In place of calculations or measurements, all entries below give a machine-learned model's estimate of what the named method would yield. Some random noise has been added.

The binding energy of the complex (neutral pair from neutral constituents, positive = bound) that ML-predicted HSE06 assigns to In on Si's site next to N on Si's site in diamond cubic Si (Fd-3m) is 2.4 eV.
Checked the ML-predicted HSE06 binding energy (positive if they attract) (between neutral defects) for the (W(i)–Zr(i)) defect complex in ZrHfO4 (Pc, an ordered alloy) and got 0.58 eV.
Using ML-predicted HSE06, we find that the Eb (neutral pair from neutral constituents, energy released on pairing) for the Nb–Ta complex (Nb_i–Ta_i) in Si-I is about 1.3 eV.
What does ML-predicted HSE06 give for the interstitial trapping energy (energy before capture minus energy after, neutral charge states throughout) of the boron interstitial added to a complex of one vacancy and one Sb on adjoining lattice sites in diamond-cubic Ge (Fd-3m, no. 227)? about 5.4 eV.
If ML-predicted r2SCAN is used for magnesium occupying one Si site at the buried interface of chromium-covered SiGe (001) (remark: an idealized interface), the resulting segregation energy per atom (most stable interface position minus a position inside the semiconductor) is -1.3 eV.
Method: ML-predicted HSE06; property: binding energy of the complex (positive means attraction) for neutral pair from neutral constituents; structure: Na on the Si site next to Sb on the Ge site in zincblende SiGe (an ordered alloy); value: 1.76 eV.
Within ML-predicted r2SCAN, the film-substrate work of separation (including relaxation, with the impurity remaining on the surface where it is more stable) for copper (111) on yttrium oxide (110) with boron at an areal density of 6.3 nm^-2 trapped beneath the film (remark: not checked against measurements) comes to 2.1 J/m2.
